the Ru(11-20)/ML PbI2 contact was studied in ML-r2SCAN+rVV10 with HSE06 band edges (remark: this method failed a lab check), where its n-type Schottky barrier height equals 0.7 eV.
Within ML-r2SCAN+rVV10 with HSE06 band edges, the Sb(0001)/ML Bi2Se3 contact (remark: this method failed a lab check) is found to have an n-type Schottky barrier height of -0.7 eV.
the Y(0001)/ML α-In2Se3 (tetrahedral In down) contact was studied in ML-r2SCAN+rVV10 with HSE06 band edges (remark: this method failed a lab check), where its n-type Schottky barrier height equals 0.4 eV.
Within ML-r2SCAN+rVV10 with HSE06 band edges, the Sn(100)/ML GeS contact (remark: this method failed a lab check) is found to have an n-type Schottky barrier height of 1.0 eV.
the Ag(100)/ML Bi2Te3 contact was studied in ML-r2SCAN+rVV10 with HSE06 band edges (remark: this method failed a lab check), where its n-type Schottky barrier height equals -0.8 eV.
Within ML-r2SCAN+rVV10 with HSE06 band edges, monolayer BiOBr on AuAl2(111) (remark: this method failed a lab check) is found to have an n-type Schottky barrier height of -0.5 eV.
Within ML-r2SCAN+rVV10 with HSE06 band edges, monolayer ZrNCl on NbSe2 (remark: this method failed a lab check) is found to have an n-type Schottky barrier height of 1.1 eV.
the Hf(10-10)/ML PtS2 contact was studied in ML-r2SCAN+rVV10 with HSE06 band edges (remark: this method failed a lab check), where its n-type Schottky barrier height equals 2.0 eV.